# Approximate values from a learned model for materials that may not exist

Ca₂Fe (Fm-3m) / ML-r2SCAN / F_vib including zero-point energy at 600 K: -189 meV/atom
Cs₂HfO₂(O₂) (Cmcm) / ML-r2SCAN+U / F_vib including zero-point energy at 600 K: -133 meV/atom
EuAgF₄ (I4₁/amd) / ML-r2SCAN / F_vib including zero-point energy at 600 K: -138 meV/atom
PrTeBr (P4/nmm) / ML-r2SCAN+rVV10 / F_vib including zero-point energy at 600 K: -219 meV/atom